Machine-learning estimates, not calculations

monoclinic HfO2, complex of an extra Mn atom between lattice sites and a single O vacancy at nearest-neighbour separation; ML-predicted HSE06; neutral-state association energy: 1.24 eV
4H-SiC, Na_C substitutional defect with a single Sn atom replacing Si as its nearest neighbour; ML-predicted HSE06; binding energy (positive if they attract) (Na_C(+3) + Sn_Si(0) → Na_C–Sn_Si(+3)): 0.58 eV
wurtzite GaN (P63mc), La substituting for Ga immediately neighbouring Ca occupying one Ga site; ML-estimated HSE06; Fermi-level-dependent binding energy at the valence band's top: 0.23 eV